Learned estimates of DFT results for possibly hypothetical materials

Calculations on AsLa2Sn (Cmcm) with ML-r2SCAN+rVV10 yield an interband ε2 (5 eV) of 8.42.
Calculations on AgPd2Pt (R-3m) with ML-r²SCAN yield an interband ε2 (5 eV) of 4.60.
With ML-r²SCAN, we obtain for Ge2La2NY2 (I4/mmm) an interband ε2 (5 eV) of 7.75.
Calculations on SrCaAg3 (Cmcm) with ML-r²SCAN yield an interband ε2 (5 eV) of 3.05.